At the ML-r²SCAN level, tetragonal Co₁₆Ru₄₇Cr (#129) shows an estimated E_gap of 0.00 eV. According to ML-HSE06 + spin-orbit coupling, Si0.46875Ge0.53125/In0.5Al0.5As0.375P0.625 on InP(001) (remark: this method failed a lab check) has a CBO (In₀.₅Al₀.₅As₀.₃₇₅P₀.₆₂₅ − Si₀.₄₆₈₇₅Ge₀.₅₃₁₂₅) of 0.61 eV. According to ML-r2SCAN+rVV10 with HSE06 band edges, an orthorhombic Cr₃C₂ (001) contact to rhombohedral Bi₂Se₃ (0001) (remark: this method failed a lab check) has a φBn of -0.68 eV. According to ML-r²SCAN, monoclinic Ag₃Mg₂SbO₆ (#12) has an estimated E_gap of 1.40 eV. According to ML-r²SCAN, C2H5O2N (P21) has an electron effective mass m* of 4.0 mₑ. At the ML-r2SCAN+U level, tetragonal CoNbF₆ (#87) shows an electron effective mass m* of 21.2 mₑ. At the ML-r2SCAN with HSE06 band edges level, Zn replacing Y in tetragonal Y₂Hf₂O₅Se₂ (#139) (at the defect's most favorable μ limit) (remark: further charges may be stable) shows a formation energy for EF in the middle of the band gap of 0.85 eV. At the ML-r²SCAN level, monoclinic Li₄Fe₄SnTe₄Se₆ (#15) shows an optical permittivity ε_opt of 9.4. According to ML-r²SCAN, glassy silicon scandium oxynitride (Si₀.₉₆Sc₀.₀₄O₁.₇₂₄N₀.₁₇₁) (remark: a learned potential made the glass) has a per-atom formation energy of -2.73 eV per atom. At the ML-HSE06 level, La15ScMo8O48 (Cm) shows an estimated E_gap of 4.66 eV. According to ML-r²SCAN, monoclinic Zn₂InGa₆Rh₃Se₁₅ (#11) has an estimated E_gap of 0.32 eV. According to ML-r2SCAN with hybrid band edges, Ga₀.₆Si₀.₄O₁.₂₄N₀.₃₁/1L WS₂ (remark: a learned potential made the glass; this method failed a lab check) has a conduction-edge offset (Ga₀.₆Si₀.₄O₁.₂₄N₀.₃₁ relative to WS₂) of 0.56 eV.